Estimated by a model fitted to DFT

Formula; Method; Remark; Interfacial work of separation [J m⁻²]
ScB12(111)/Tm(10-10) interface; surrogate r2SCAN+rVV10; -; 4.8
Cu2GeTe3(121)/PbSb2O6(11-20) interface; surrogate r2SCAN+rVV10; this method failed a lab check: work of separation; 1
Cmcm NiB(010) on P21/c XeF3(11-1); surrogate r2SCAN+rVV10; this method failed a lab check: work of separation; 2.8
Cu3Al(001)/HfB2(0001) interface; surrogate r2SCAN+rVV10; -; 4.4
InTaO4(110)/La2Hf2O7(110) interface; surrogate r2SCAN+rVV10; -; 1.6
HfGe2(001)/hexagonal Co(0001) interface; surrogate r2SCAN+rVV10; -; 3.4
P6/mmm TiB2(10-12) on Fm-3m Cu(110); surrogate r2SCAN+rVV10; -; 3.6
interface between Ni(111) and polar orthorhombic hafnia-structured HfO2(100); surrogate r2SCAN+rVV10; this method failed a lab check: a work of adhesion's change between two substrates; 1.5
C2 Ni5Ge3(100) on P-421m BaS3(100); surrogate r2SCAN+rVV10; this method failed a lab check: work of separation; 2
AlInAs2(100) [zincblende (110)]/Ag3PO4(110) interface; surrogate r2SCAN+rVV10; -; 1.7
P63/mmc MoSe2(0001) on Fm-3m NaCl(100); surrogate r2SCAN+rVV10; -; 0.3
Sb(0001)/TmMg(110) interface; surrogate r2SCAN+rVV10; -; 1.5
NaLuS2(10-14)/GaAs(100) interface; surrogate r2SCAN+rVV10; -; 0.9
bcc W(110)/rhombohedral LaAlO3(10-14) interface; surrogate r2SCAN+rVV10; this method failed a lab check: work of separation; 1.9
P63/mcm Sc5Si3(0001) on Fm-3m Co2FeAl(111); surrogate r2SCAN+rVV10; -; 3.9
P-62m TaN(10-10) on I41/a BaAu2O4(110); surrogate r2SCAN+rVV10; this method failed a lab check: work of separation; 4
ZrB12(100)/TiAl3(001) interface; surrogate r2SCAN+rVV10; -; 4.3
ZnTe(110)/Zn2SnO4(100) [spinel (110)] interface; surrogate r2SCAN+rVV10; -; 1
Cu(100)/SrGeTeO6(0001) interface; surrogate r2SCAN+rVV10; this method failed a lab check: work of separation; 0.4
ZrSiO4(110)/SrS2(001) interface; surrogate r2SCAN+rVV10; -; 0.9
LaGaO3(100)/ZnSe(110) interface; surrogate r2SCAN+rVV10; -; 1.3
SnSe(100) (Pnma)/ZnSb(001) interface; surrogate r2SCAN+rVV10; -; 0.3
LaSe(100)/Ba2ZnN2(001) interface; surrogate r2SCAN+rVV10; this method failed a lab check: work of separation; 1.8
PtSn2(110)/AgInSe2(101) interface; surrogate r2SCAN+rVV10; this method failed a lab check: work of separation; 0.7